Machine-learning estimates, not calculations

surrogate HSE predicts that the W-S pair (WIn–SP) in zinc-blende indium monophosphide [#216] (remark: shallow levels aren't counted) has a (+2/+1) charge transition level above the VBM of 0.88 eV. ML-HSE predicts that Sb on C's site next to Sc on Si's site in 4H-SiC [P63mc] (remark: shallow levels aren't counted) has a (+3/+2) charge transition level above the VBM of 0.02 eV. ML-estimated HSE gives the Zn-Ga pair (ZnZr–GaHf) in hafnium zirconate [#7] (an ordered alloy) (remark: shallow levels aren't counted) a (−1/−3) charge transition level above the VBM of 1.5 eV. surrogate HSE predicts that the Te–vacancy pair moving on the O sublattice in zirconium oxide [#14] (monoclinic, neutral) has a migration barrier of 3.27 eV. surrogate HSE predicts that a vacancy of N next to a vacancy of N in beta-Si3N4 [P63/m] (remark: shallow levels aren't counted) has a (−2/−3) charge transition level above the VBM of 5.35 eV. surrogate HSE predicts that B on Ga's site next to Ba on Ga's site in wurtzite GaN [P63mc] has a binding energy of the complex (EF at the VBM, isolated defects minus complex) of 1.18 eV. ML-HSE predicts that Ti migration by the interstitial mechanism in BAs [F-43m] (zinc-blende, charge +2) has a migration barrier of 1.83 eV. surrogate HSE gives the Si-N pair (SiO–NO) in hafnium dioxide [#29] (remark: shallow levels aren't counted) a (+3/+1) charge transition level below the CBM of 3.05 eV. surrogate HSE predicts that the Mn-Na pair (Mn_i–Na_Ti) in rutile titanium(IV) oxide has a binding energy of the complex (Fermi level at the host's own trapped hole's level, isolated defects minus complex) of 0.7 eV. ML-HSE predicts that Be on Al's site next to C on O's site in α-Al2O3 [R-3c] (remark: shallow levels aren't counted) has a (+2/+1) charge transition level above the VBM of 3.08 eV. ML-predicted r²SCAN predicts that As migration by the vacancy mechanism in Si [Fd-3m] (diamond-cubic, on Si's site, paired with a vacancy of Si, charge +1) has a migration barrier of 1.15 eV. ML-estimated HSE predicts that the Y-As pair (YGa–AsGa) in zinc-blende gallium monoarsenide (remark: shallow levels aren't counted) has a (+1/0) charge transition level above the VBM of 0.75 eV. ML-HSE predicts that the Cl-C pair (Cl_i–C_N) in h-boron nitride [#194] (remark: shallow levels aren't counted) has a (+1/0) charge transition level below the CBM of 4.74 eV. estimated HSE gives migration of the Co interstitial in germanium oxide [#152] (α-quartz, neutral) a migration barrier of 0.38 eV. ML-predicted HSE predicts that the Te-N pair (TeO–NO) in sinoite (disilicon dinitride oxide) has a binding energy of the complex (neutral defects, isolated defects minus complex) of 0.4 eV. ML-predicted HSE gives B on Al's site next to interstitial H in zinc-blende AlAs [F-43m] a binding energy of the complex (B_Al⁰ + H_i⁻¹ → (B_Al-H_i)⁻¹, isolated defects minus complex) of 0.53 eV.